Neural-network predictions for known or invented materials (not calculations)

According to an ML model of the study of adsorption in HSE06 (starting from r²SCAN's structures), Zr5Ta11 (110) in Pm-3m, No. 221 has a DFT-HSE06 adsorption energy of atomic hydrogen of -1.19 eV.